Estimates for ideal, clean interfaces

[estimated r2SCAN+rVV10] monoclinic Pd7Se2(001)/orthorhombic CoB(210) interface: work per unit area to separate the interface into two free surfaces = 2.87 J/m^2
[estimated r2SCAN+rVV10] cubic Rb2Te(110)/rhombohedral GaF3(10-14) interface: work per unit area to separate the interface into two free surfaces = 0.81 J/m^2
[estimated r2SCAN+rVV10] rhombohedral Bi2Te2Se(0001)/trigonal CaCd2P2(0001) interface: work per unit area to separate the interface into two free surfaces = 0.53 J/m^2
[estimated r2SCAN+rVV10] I4/mcm Pt3Ge(112) on I4/mmm Bi2O2Se(103) (remark: this method failed a lab check: work of separation): work per unit area to separate the interface into two free surfaces = 1.46 J/m^2
[estimated r2SCAN+rVV10] tetragonal IrO2(110)/cubic K2SnCl6(100) interface (remark: this method failed a lab check: work of separation): work per unit area to separate the interface into two free surfaces = 0.85 J/m^2
[estimated r2SCAN+rVV10] P63/m PrBr3(10-10) on P21/c BaO2H2(001): work per unit area to separate the interface into two free surfaces = 0.42 J/m^2
[estimated r2SCAN+rVV10] cubic GaN(110)/orthorhombic YScO3(100) interface: work per unit area to separate the interface into two free surfaces = 2.02 J/m^2
[estimated r2SCAN+rVV10] Pm-3m FeNi3(111) on P-3m1 TiTe2(0001): work per unit area to separate the interface into two free surfaces = 1.48 J/m^2